A machine-learned model estimated all of the following values to approximate the stated functional; they are not calculations or measurements. Some random noise has been added.

Note on a single W interstitial directly beside the Ru_i defect in SiGe (F-43m): association energy (energy released on pairing, with all species neutral) with ML-HSE06 is about 1.3 eV.
Applied to Cu(001) in contact with SiO2(101) (α-cristobalite structure) across an interface containing 2.4e14 atoms/cm² of H (remark: this method failed a lab check: a work of adhesion's change between two substrates), ML-r2SCAN+rVV10 gives the work of separation as about 0.27 J/m².
The value we adopt for the ML-HSE06 pair stabilization energy (energy saved by combining two neutral defects into a neutral complex) of substitutional Sr on the Si site adjacent to a single N interstitial in Si (Fd-3m) is about 1.9 eV.
For the solute segregation energy (energy with the dopant at its preferred interface site less that with it in the semiconductor) for Au at an interstitial site at the junction of amorphous Al0.8Y0.2O1.5 and Ge(001) (remark: an idealized interface; a learned potential made the glass), the ML-r2SCAN value is -0.8 eV.
Based on ML-r2SCAN, the segregation energy (final minus initial energy as the dopant leaves the semiconductor interior for the best interface site) for the Fe interstitial at the plane of contact between WGe2 and Ge(111) (remark: an idealized interface) is estimated at -2.3 eV.
ML-HSE06 predicts the neutral complex binding energy for the centre in bulk 2H-WS2 resulting from the capture of an extra H atom between lattice sites by the V_W defect to be 2.45 eV.
For the relaxed interfacial work of separation of the In(101)-on-TiSi2(010) (C54 structure) interface carrying Cl at 1/3 monolayer coverage (remark: this method has passed no lab check, and failed one on pairs that react), ML-r2SCAN+rVV10 yields 0.89 J/m2.
The predicted work of separation (relaxed separated slabs minus the joined interface, per unit area, with the impurity on its preferred side) for Sr(111) on Al-ended Ti2AlC(0001) (211 MAX structure) with 6.7e14 atoms/cm² of H where the two meet (remark: this method has passed no lab check, and failed one on pairs that react), using ML-r2SCAN+rVV10, is 1.4 J/m².
ML-r2SCAN puts the interface segregation energy for the N interstitial at the interface between VGe2 and Si(001) (remark: an idealized interface) at -2.40 eV.
Q: What is the ML-HSE06 association energy (energy released on pairing, with all species neutral) for the Sb_O substitutional defect and a vacancy on the O sublattice on neighbouring sites in InGaZnO4 (P2/m)? A: about 2.1 eV.
The ML-r2SCAN result for the interface segregation energy (lowest-energy interface site minus semiconductor bulk site) of an interface between Zr2Cu (relaxed from COD 1524981) and Si(111) containing an extra Cl atom between lattice sites (remark: an idealized interface) is -2.5 eV.
Question: For Al occupying one Si site at the plane of contact between amorphous Hf0.5Zr0.5O1.45N0.36 and Si(001) (remark: an idealized interface; a learned potential made the glass), what is the segregation energy per atom (most stable interface position minus a position inside the semiconductor) in ML-r2SCAN? Answer: about -0.5 eV.
Here the best-site segregation energy (interface minus semiconductor interior) for an extra O atom between lattice sites at the interface of Si(111) with an overlayer of Hf5Ge3 (remark: an idealized interface) is given by ML-r2SCAN as -1.73 eV.
Property: dopant segregation energy (best interface site relative to the semiconductor interior, negative if the interface is preferred); system: the F_i defect at the buried interface of Nb3Ga-covered Si(111) (remark: an idealized interface); ML-r2SCAN value: -1.8 eV.
